crystal & space group & system & theory & remark & result \\
\hline
La$_3$InO$_6$ & Cmc2$_1$, orthorhombic & N replacing O & ML-HSE06 hybrid DFT & further charges may be stable & charge-state transition level (-/0) referenced to the VBM 2.13 eV \\
gallium antimonide/In$_{0.25}$Al$_{0.75}$Sb, (001) orientation, at the in-plane lattice constant of InAs & - & - & ML-HSE06 with spin–orbit coupling & this method failed a lab check & conduction band offset of In$_{0.25}$Al$_{0.75}$Sb with respect to GaSb 0.37 eV \\
SrCaSi & Pnma, orthorhombic & Pd replacing Si, in the growth that favours it most & ML-r2SCAN with HSE06 band edges & further charges may be stable & formation energy with the Fermi level at midgap 0.91 eV \\
Pt3Co on amorphous SiO2 & - & - & ML-r2SCAN meta-GGA & a learned potential made the glass; this method failed a lab check & effective work function 5.04 eV \\
beryllium(0001)/scandium disilicate (110) interface & - & - & ML-r2SCAN+rVV10 with HSE06 band edges & - & Schottky barrier Φ$_n$ 1.95 eV \\
Al0.4375Ga0.5625Sb/In0.5Ga0.5Sb on GaSb(001) & - & - & ML-HSE06 with spin–orbit coupling & this method failed a lab check & conduction band offset of In$_{0.5}$Ga$_{0.5}$Sb with respect to Al$_{0.4375}$Ga$_{0.5625}$Sb -0.48 eV \\
Ba$_3$MgAg$_4$Sn$_2$Se$_4$S$_6$ & C2, monoclinic & - & ML-HSE06 hybrid DFT & - & ε$_∞$ 5.89 \\
AlAs$_{0.3125}$Sb$_{0.6875}$/Al$_{0.25}$Ga$_{0.75}$As$_{0.4375}$P$_{0.5625}$, (001) orientation, at the in-plane lattice constant of Si & - & - & ML-HSE06 with spin–orbit coupling & this method failed a lab check & conduction band offset of Al$_{0.25}$Ga$_{0.75}$As$_{0.4375}$P$_{0.5625}$ with respect to AlAs$_{0.3125}$Sb$_{0.6875}$ 0.38 eV \\
Pt$_3$Sn(111)/Ti-ended calcium titanate (010) interface & - & - & ML-r2SCAN+rVV10 & this method failed a lab check & work of separation 1.06 J/m² \\
Pt3Sn(111) on W-ended W2B(001) (CuAl2 structure) & - & - & ML-r2SCAN+rVV10 & this method failed a lab check & work of separation 4.80 J/m² \\
SrSn(PO$_4$)$_2$ & C2/c, monoclinic & Hg replacing Sn & ML-HSE06 hybrid DFT & further charges may be stable & charge-state transition level (-/0) referenced to the VBM 1.34 eV \\
Ca$_6$HfO$_8$ & Fm$\bar{3}$m, cubic & F replacing O, in the growth that favours it most & ML-r2SCAN with HSE06 band edges & further charges may be stable & formation energy with the Fermi level at midgap -1.02 eV \\
Ca$_6$RuO$_7$(OH) & I4mm, tetragonal & - & ML-HSE06 hybrid DFT & - & ε$_∞$ 3.89 \\
Tm$_{20}$Pa$_3$HfZrAl$_{15}$C$_{32}$ & Cm, monoclinic & - & ML-r2SCAN meta-GGA & - & heat of formation -0.58 eV per atom \\
R-3 CaSnO3(10-14) on F-43m ZnS(100) & - & - & ML-r2SCAN+rVV10 with HSE06 band edges & - & valence band offset of CaSnO$_3$ with respect to ZnS -2.07 eV \\
K$_2$YHf$_2$FeNi$_4$ & P$\bar{3}$1m, trigonal & - & ML-r2SCAN meta-GGA & - & ω$_p$ 2.47 eV \\